Compound; Functional; Remark; Formation energy [eV/atom]
a-Y2O3-HfO2-SiO2-La2O3 (molar ratio 29.7:35.1:29.7:5.4); ML-r²SCAN+rVV10; a learned potential made the glass; -3.65
amorphous B48Mg25Hf17Zr10 oxide; ML-r²SCAN+rVV10; a learned potential made the glass; -3.02
a-SnO2-Y2O3-GeO2-WO3 (molar ratio 46.2:15.6:26.6:11.6); ML-r²SCAN+rVV10; a learned potential made the glass; -2.32
Ca83Hf17 metallic glass; ML-DFT (r2SCAN); a learned potential made the glass; 0.18
amorphous Ge44In24Sn12Te20; ML-r²SCAN+rVV10; a learned potential made the glass; 0.01
a-S71Ge21Se8; ML-r²SCAN+rVV10; a learned potential made the glass; -0.13
amorphous Ti49Mg29Al22 oxide; ML-r²SCAN+rVV10; a learned potential made the glass; -3.23
Fe68P22B10 metallic glass; ML-DFT (r2SCAN); a learned potential made the glass; -0.11
a-O61H39 (ρ = 2.380 g/cm³); ML-r²SCAN+rVV10; a learned potential made the glass; -0.78
a-HfO2-SiO2-Ta2O5 (molar ratio 75.3:21.6:3.1); ML-r²SCAN+rVV10; a learned potential made the glass; -3.51
amorphous Al79Si12Hf9 oxynitride with 23% N; ML-r²SCAN+rVV10; a learned potential made the glass; -2.76
a-In33S28As24Te15; ML-r²SCAN+rVV10; a learned potential made the glass; -0.32
amorphous Ga29Sb10Se61; ML-r²SCAN+rVV10; a learned potential made the glass; -0.48
Zr59Cu26Al15 metallic glass; ML-DFT (r2SCAN); a learned potential made the glass; -0.12
amorphous Si63Na24Hf13 oxide; ML-r²SCAN+rVV10; a learned potential made the glass; -2.98
a-SiO2-K2O-Li2O (molar ratio 81.7:12.4:5.9); ML-r²SCAN+rVV10; a learned potential made the glass; -2.86
amorphous P86Li9Si5 at 2.814 g/cm³; ML-r²SCAN+rVV10; a learned potential made the glass; 0.16
amorphous Al2O3-doped Ga2O3 (13 mol% Al2O3); ML-r²SCAN+rVV10; a learned potential made the glass; -2.16
a-WO3-B2O3-Ta2O5 (molar ratio 80.2:13.2:6.6); ML-r²SCAN+rVV10; a learned potential made the glass; -2.32
Fe52Co33Ta15 metallic glass; ML-DFT (r2SCAN); a learned potential made the glass; 0.08
a-Se48Te32B20; ML-r²SCAN+rVV10; a learned potential made the glass; -0.12
Co70W14Fe9Ni7 metallic glass; ML-DFT (r2SCAN); a learned potential made the glass; 0.18
a-Al2O3-Sc2O3 (32 mol% Sc2O3, balance Al2O3); ML-r²SCAN+rVV10; a learned potential made the glass; -3.41
amorphous Zr26Co28Ta35W11; ML-DFT (r2SCAN); a learned potential made the glass; 0.08
a-GeO2-MgO-B2O3 (molar ratio 57.1:33:9.9); ML-r²SCAN+rVV10; a learned potential made the glass; -2.18
a-SnO2-Al2O3-In2O3 (molar ratio 85.7:8:6.3); ML-r²SCAN+rVV10; a learned potential made the glass; -1.92
amorphous Ge31Te11Ag58; ML-r²SCAN+rVV10; a learned potential made the glass; 0.20
amorphous Si44K35B21 oxide; ML-r²SCAN+rVV10; a learned potential made the glass; -2.71
amorphous Fe59Co27Hf9Ta5; ML-DFT (r2SCAN); a learned potential made the glass; 0.04
a-Ta2O5-WO3 (38.7 mol% WO3, balance Ta2O5); ML-r²SCAN+rVV10; a learned potential made the glass; -2.81
a-Se76Al24; ML-r²SCAN+rVV10; a learned potential made the glass; -0.42
Fe75Mo13P12 metallic glass; ML-DFT (r2SCAN); a learned potential made the glass; 0.04